Machine-learning estimates, not calculations

Task: estimate the ML-r²SCAN result for vanadium migration by the interstitial mechanism in C in Fd-3m (diamond-cubic, charge +2).
Answer: migration barrier 2.34 eV

Q: What does ML-predicted r²SCAN give for Cr_i migration in 4H-SiC (q = +3)?
A: The migration barrier is 2.84 eV.